Neural-network predictions for possibly hypothetical materials:

| compound | space group | case | method | remark | result |
|---|---|---|---|---|---|
| Na3Ba2NbN4 | P-43m | - | ML-hybrid DFT (HSE06) | without LO-TO splitting | highest zone-center phonon frequency 755 cm⁻¹ |
| Cs₂CaIBr₃ | Immm, No. 71 | - | ML-r2SCAN+rVV10 | - | mean electron effective mass 0.40 electron masses |
| AlAs/In₀.₁₈₇₅Al₀.₈₁₂₅As₀.₂₅P₀.₇₅ heterojunction, pseudomorphic on GaAs(001) | - | - | ML-HSE06 + SOC | this method failed a lab check | hole barrier from the first layer into the second 0.19 eV |
| Ta₅Al₃C | P6₃/mcm, No. 193 | (11-22) surface plane | ML-DFT (r2SCAN) | - | surface energy 2.61 J/m² |
| Cu2NiSe3 | Cc | (010) surface | ML-RPBE | - | adsorption energy of OH by RPBE 0.80 eV |
| HoAs (100) deposited on Te₂SO₇ (010), lattice match 2 | - | - | ML-r2SCAN+rVV10 with HSE06 band edges | this method failed a lab check; 4f levels left out | electron barrier 0.51 eV |
| film of Sc₀.₉Si₀.₁O₁.₅₅ on SiGe₃ | - | - | ML-r2SCAN with hybrid band edges | a learned potential made the glass; this method failed a lab check | electron barrier 2.50 eV |
| Ca3RuC4 | C2/m | - | ML-DFT (r2SCAN) | - | bulk modulus 76 GPa |